Q: What does ML-r2SCAN meta-GGA give for Ge4PtCu12 (Im-3m)?
A: The resistivity at 300 K is 12.9 μΩ cm.

Q: What does ML-r2SCAN meta-GGA give for BaCa14ThN9 (Fm-3m)?
A: The resistivity at 300 K is 34.6 μΩ cm.

Q: What does ML-r2SCAN meta-GGA give for Hf5ZrC6 (C2/m)?
A: The resistivity at 300 K is 14.3 μΩ cm.

Task: estimate the ML-r2SCAN meta-GGA result for CoAg3SnAuSe6 (Pmm2).
Answer: resistivity at 300 K 106 μΩ cm

Q: What does ML-DFT (PBEsol) give for InGa4Ge4Bi (Cmmm)?
A: The resistivity at 300 K is 38.7 μΩ cm.

Task: estimate the ML-r2SCAN meta-GGA result for Ti4VC5 (I4/mmm).
Answer: resistivity at 300 K 29.9 μΩ cm

Q: What does ML-PBEsol + SOC give for HoFeCo (Imma)?
A: The resistivity at 300 K is 29.6 μΩ cm.

Q: What does ML-r2SCAN meta-GGA give for CaZn (Pnma)?
A: The resistivity at 300 K is 21.4 μΩ cm.

Task: estimate the ML-r2SCAN meta-GGA result for La5YGa6Au3 (Cm).
Answer: resistivity at 300 K 120 μΩ cm

Q: What does ML-r2SCAN meta-GGA give for LaSi (I4/m)?
A: The resistivity at 300 K is 87 μΩ cm.

Q: What does ML-r2SCAN meta-GGA give for Sr2Cu3Zn8Al6 (R-3m)?
A: The resistivity at 300 K is 17.4 μΩ cm.

Task: estimate the ML-DFT (PBEsol) result for Mg5Pd6Cu (Immm).
Answer: resistivity at 300 K 3.65 μΩ cm

Q: What does ML-r2SCAN meta-GGA give for Y2Ni3Rh (R-3m)?
A: The resistivity at 300 K is 29.2 μΩ cm.

Q: What does ML-r2SCAN meta-GGA give for MgAl2Ge (P-1)?
A: The resistivity at 300 K is 12.9 μΩ cm.

Task: estimate the ML-r2SCAN meta-GGA result for TiRh5Sb3 (Cmcm).
Answer: resistivity at 300 K 85 μΩ cm

Q: What does ML-DFT (PBEsol) give for Os8Rh (R-3)?
A: The resistivity at 300 K is 8.2 μΩ cm.